Approximate values from a learned model for known or invented materials (not first-principles results)

With ML-r2SCAN meta-GGA, we obtain for ScAuMn₂ (Cmcm) a largest intraband plasma frequency of 3.20 eV.
Calculations on Ti₁₂Mo₃WSe₈S₂₄ (R3̄m) with ML-r²SCAN+rVV10 yield a largest intraband plasma frequency of 1.65 eV.
Calculations on Sc7TiCu15Ge14 (I4/mmm) with ML-r2SCAN meta-GGA yield a largest intraband plasma frequency of 3.91 eV.
Calculations on BaSr₃La₆Ho₂ (Pnma) with ML-r2SCAN meta-GGA yield a largest intraband plasma frequency of 1.86 eV.
Calculations on LaCoPt₂B₂ (Pm) with ML-r2SCAN meta-GGA yield a largest intraband plasma frequency of 3.61 eV.
With ML-r2SCAN meta-GGA, we obtain for ScHf₂Co (Pnma) a largest intraband plasma frequency of 1.98 eV.
With ML-r2SCAN meta-GGA, we obtain for EuCoAl₂ (Cmcm) a largest intraband plasma frequency of 3.41 eV.
With ML-r2SCAN meta-GGA, we obtain for SrRh₂PdGa₄ (R3̄m) a largest intraband plasma frequency of 5.29 eV.
Calculations on BaCa₃In₁₄Rh₂Pb₄ (R3̄m) with ML-r2SCAN meta-GGA yield a largest intraband plasma frequency of 3.88 eV.
Calculations on Hf₃Ru₃GeSn₂ (P6̄2m) with ML-r2SCAN meta-GGA yield a largest intraband plasma frequency of 5.13 eV.
With ML-r2SCAN meta-GGA, we obtain for Ca₂Pt₆P₅ (I4/mmm) a largest intraband plasma frequency of 4.29 eV.
With ML-r2SCAN meta-GGA, we obtain for Y₂RhPd (P4/mmm) a largest intraband plasma frequency of 5.77 eV.
Calculations on TiVCAs (P6₃mc) with ML-r2SCAN meta-GGA yield a largest intraband plasma frequency of 2.51 eV.
Calculations on Rh₄CoIn₅ (P4/mmm) with ML-r2SCAN meta-GGA yield a largest intraband plasma frequency of 4.16 eV.
With ML-r2SCAN meta-GGA, we obtain for CaPtZn11 (C2/m) a largest intraband plasma frequency of 6.16 eV.
With ML-r²SCAN+rVV10, we obtain for La₄Ag₂N₂S (C2/m) a largest intraband plasma frequency of 2.92 eV.
Calculations on Ba₂PdAl₆Zn (C2/m) with ML-r2SCAN meta-GGA yield a largest intraband plasma frequency of 3.58 eV.
With ML-r2SCAN meta-GGA, we obtain for Ba₂NiBi₃ (P6̄2m) a largest intraband plasma frequency of 3.60 eV.
Calculations on Mg2Pt9Cu (P4/mmm) with ML-r2SCAN meta-GGA yield a largest intraband plasma frequency of 5.71 eV.
Calculations on Ba2AgZnGe2 (P-3m1) with ML-r2SCAN meta-GGA yield a largest intraband plasma frequency of 3.58 eV.
Calculations on YNiIrSi2 (I-4m2) with ML-r2SCAN meta-GGA yield a largest intraband plasma frequency of 4.75 eV.
With ML-r2SCAN meta-GGA, we obtain for YSc2ZrBi2 (I4mm) a largest intraband plasma frequency of 2.93 eV.
With ML-r2SCAN meta-GGA, we obtain for Ca₂Ni₃Cu (R3̄m) a largest intraband plasma frequency of 3.85 eV.
Calculations on Ca5YPd6 (Cmmm) with ML-r2SCAN meta-GGA yield a largest intraband plasma frequency of 4.33 eV.